ML estimates for materials that may not exist (not first-principles results):

With ML-r²SCAN+rVV10 with HSE06 band edges, we obtain for Au(111) on LaScO3(010) (orthorhombic perovskite structure) an electron injection barrier of 3.99 eV.
Calculations on LaFeGa2Al4 (space group P4/mmm) with ML-r²SCAN yield a resistivity ρ at 300 K of 28.1 μΩ·cm.